Neural-network predictions (not first-principles results)

ML-r²SCAN shifted to the HSE06 gap run on SrGa2CO6 [No. 15] finished: birefringence at long wavelengths = 0.084